Note: every value here is a machine-learned estimate of the named method's result; none was calculated or measured. Some random noise has been added.

Turning to one ruthenium atom adsorbed on the sheet paired with a single nitrogen adatom at nearest-neighbour distance in monolayer MoSe$_2$, the ML-predicted HSE06 binding energy (drop in energy from two distant neutral defects to one neutral pair) amounts to 2.7 eV.
With exchange and correlation described by ML-predicted r2SCAN, the minimum segregation energy (interface minus semiconductor interior, at the most favourable site) for substitutional aluminum on the Si site at the boundary between Si (111) and a film of CoSi (remark: an idealized interface) is -1.3 eV.
Checked the ML-predicted r2SCAN segregation energy (final minus initial energy as the dopant leaves the semiconductor interior for the best interface site) for gallium on the Si sublattice at the buried interface of amorphous Zr$_{0.9}$Y$_{0.1}$O$_{1.95}$-covered Si (100) (remark: an idealized interface; a learned potential made the glass) and got 0.3 eV.
The ML-predicted r²SCAN+rVV10 number for the work of separation after relaxation of a film of Ba (110) on Ni$_2$Si (210) (Co2Si structure) with manganese at a coverage of 1.57 ML at the interface (remark: this method has passed no lab check, and failed one on pairs that react) is 2.2 J m⁻².
For an interstitial chromium atom placed at the Ti$_5$Ge$_3$ (Mn5Si3 type)-on-Ge (100) interface (remark: an idealized interface), the minimum segregation energy (interface minus semiconductor interior, at the most favourable site) expected from ML-predicted r2SCAN is -2.68 eV.
The value we adopt for the ML-predicted HSE06 E_bind for neutral pair from neutral constituents (positive = bound) of interstitial Hf next to interstitial Mo in diamond cubic Si (Fd-3m) is 0.9 eV.
With exchange and correlation described by ML-predicted HSE06, the binding energy of the complex (energy released on pairing) for neutral pair from neutral constituents for H on O's site next to interstitial Pt in InGaZnO4 (P2/m, an ordered alloy) is about 2.8 eV.
Going by ML-predicted HSE06, the association energy (neutral pair from neutral constituents, positive means attraction) for a copper interstitial defect complexed with a ruthenium interstitial defect (Cu_i–Ru_i) in gallium(III) phosphide should be 0.4 eV.
We report the ML-predicted HSE06 binding energy E_b (positive if bound) for neutral pair from neutral constituents for a defect pair of interstitial Cu and interstitial Li in rhombohedral perovskite LaAlO3 as 0.8 eV.
For a defect pair of Au substituting for Si and Zr substituting for Si in zinc-blende SiGe (alloy in an ordered configuration), ML-predicted HSE06 gives the binding energy (positive if they attract) (between neutral defects) as 1.1 eV.
Our ML-predicted r²SCAN+rVV10 estimate of the relaxed work of separation (cost per unit area of detaching the film, with the impurity on the more favourable face) for the Tl (0001)/Mo$_2$C (110) (ζ-Fe2N structure) boundary decorated with 13.4 atoms of boron per square nanometre (remark: this method has passed no lab check, and failed one on pairs that react) is 1.0 J m⁻².
